Calculated results with some random noise added

HfO2 (Pca21), N on O's site next to a vacancy of O by approximate HSE06 (remark: the host may rearrange around N_O–v_O(+7); N_O–v_O(+7) may not be converged; N_O–v_O(+6) may not be converged; a level of N_O–v_O may be missing) => (+7/+6) CTL above the VBM 0.3 eV